Estimated by a model fitted to DFT

Crystal; Functional; Remark; Work of separation [J/m²]
α-V3S(110) on orthorhombic SrSi6N8(100); ML-estimated r2SCAN+rVV10; this method failed a lab check: work of separation; 2.55
Pm-3m CuAu3(111) on Pnma SrZnO2(100); ML-estimated r2SCAN+rVV10; this method failed a lab check: work of separation; 0.84
rutile-type IrO2(110) on monoclinic LaNbO4(110); ML-estimated r2SCAN+rVV10; this method failed a lab check: work of separation; 1.53
Pm-3m MgAu(100) on Ccce AuSn4(010); ML-estimated r2SCAN+rVV10; -; 1.5
orthorhombic Nb5B6(010) on W5Si3-type V5Si3(110); ML-estimated r2SCAN+rVV10; -; 5.43
cubic Nb3Pt(100) on TaN(10-10) (P-6m2); ML-estimated r2SCAN+rVV10; -; 3.19
rhombohedral PdCoO2(0001) on Co2Si-type Ni2Ge(100); ML-estimated r2SCAN+rVV10; -; 4.12
hexagonal ZnO(10-10) on hexagonal BeO(10-10); ML-estimated r2SCAN+rVV10; -; 0.91
orthorhombic LaInO3(001) on cubic ZnTe(110); ML-estimated r2SCAN+rVV10; -; 1.12
cubic NaF(100) on rhombohedral NaRhO2(10-14); ML-estimated r2SCAN+rVV10; -; 1.27
A15 Nb3Au(100) on cubic ZrB12(100); ML-estimated r2SCAN+rVV10; -; 5.42
tetragonal ZnP2(001) on cubic AlP(110); ML-estimated r2SCAN+rVV10; -; 0.64
Fm-3m ScS(100) on I4/mmm TiGa3(101); ML-estimated r2SCAN+rVV10; -; 1.26
R-3c Ni3C(01-12) on I-42d AgAlSe2(110); ML-estimated r2SCAN+rVV10; this method failed a lab check: work of separation; 2.05
cuprite Cu2O(110) on cubic ZnTe(100); ML-estimated r2SCAN+rVV10; -; 1.47
hexagonal WN(0001) on cubic V3Ge(110); ML-estimated r2SCAN+rVV10; -; 6.79
Fddd TiSi2(001) on Fm-3m LaH2(110); ML-estimated r2SCAN+rVV10; -; 1.83
hcp Er(10-11) on CrB-type TaB(010); ML-estimated r2SCAN+rVV10; -; 3.97
cubic LaMg(100) on face-centered cubic Pd(100); ML-estimated r2SCAN+rVV10; -; 4.2
cubic ZrRh3(110) on cubic HfRu(111); ML-estimated r2SCAN+rVV10; -; 5.09
α-BaCu2Se2(001) on hexagonal AlN(10-10); ML-estimated r2SCAN+rVV10; -; 1.52
Zr(0001) on LaScO3(010) (orthorhombic perovskite structure); ML-estimated r2SCAN+rVV10; this method failed a lab check: a work of adhesion's change between two substrates; 2.16
Cu3Au-type VIr3(110) on monoclinic Cu2SnS3(010); ML-estimated r2SCAN+rVV10; this method failed a lab check: work of separation; 3.29
In(101) on IrO2(100) (rutile structure); ML-estimated r2SCAN+rVV10; this method has passed no lab check, and failed one on pairs that react; 2.46